Q: What does ML-r2SCAN+rVV10 give for tetragonal Bi2O2Se(112) covered by P-AuBr(001), coincidence cell 2 (remark: this method failed a lab check)?
A: The work of separation is 0.27 J m⁻².

Task: estimate the ML-r2SCAN+rVV10 result for hexagonal ZnS(11-20) covered by cubic SrN2O6(110) (remark: this method failed a lab check).
Answer: work of separation 0.29 J m⁻²